A fitted model's guesses (not calculations).

formula & symmetry & method & fraction of daylight transmitted by a 10-nm-thick film [%] \\
\hline
intermetallic La$_{2}$PtMn$_{3}$Pd$_{4}$ & P-4m2, no. 115 & ML-r²SCAN & 27 \\
intermetallic Ca$_{6}$Rh$_{2}$Au & Immm, no. 71 & ML-r²SCAN & 37 \\